Estimated by a model fitted to DFT

| Crystal | Method | Remark | Work of separation W_sep [J/m²] |
|---|---|---|---|
| R3m InSe(0001) on P63mc CdS(10-10) | ML-r2SCAN+rVV10 | - | 0.3 |
| P-62m Pd2Si(10-10) on P42/nmc ZrO2(101) | ML-r2SCAN+rVV10 | this method failed a lab check: work of separation | 1.5 |
| Pnma MoGe2(101)/P21/m PbTi3O7(101) | ML-r2SCAN+rVV10 | this method failed a lab check: work of separation | 1 |
| Pm-3m HoTl(100)/Pm-3m VIr3(100) | ML-r2SCAN+rVV10 | - | 4.7 |
| Fm-3m Ca(111) on P42/mnm SnO2(110) | ML-r2SCAN+rVV10 | this method failed a lab check: work of separation | 3.1 |
| P21/m Ta2Se3(10-1)/Pm-3m MgAg(110) | ML-r2SCAN+rVV10 | - | 0.8 |
| Fm-3m LaBi(100) on Ccce AuSn4(001) | ML-r2SCAN+rVV10 | - | 1 |
| R-3m HgIn(10-14)/P4/mbm Ta3B2(100) | ML-r2SCAN+rVV10 | - | 2.4 |
| R-3m PtTe(0001)/R-3 CaSnF6(01-12) | ML-r2SCAN+rVV10 | this method failed a lab check: work of separation | 0.2 |
| P21/m NbSe3(001) on P6/mmm HfB2(10-11) | ML-r2SCAN+rVV10 | - | 1.7 |
| Mo(110) bonded to B-terminated aluminium diboride-type ScB2(11−21) | ML-r2SCAN+rVV10 | this method has passed no lab check, and failed one on pairs that react | 4.9 |
| R-3m Ca2PI(10-14)/P63/mmc BN(0001) | ML-r2SCAN+rVV10 | - | 0.2 |